Estimated by a model fitted to DFT

compound & space group & system & functional & result \\
\hline
2H-WSe2 & P63/mmc & fluorine in place of one selenium atom paired with substitutional silicon on the tungsten sublattice & ML-HSE06 & reaction energy gain for F_Se(+1) + Si_W(-1) → F_Se–Si_W(0) 1.1 eV \\
monoclinic ZrO2 & - & complex of Mg at a Zr site and a Na_i interstitial & ML-estimated HSE06 & neutral binding energy 4.19 eV \\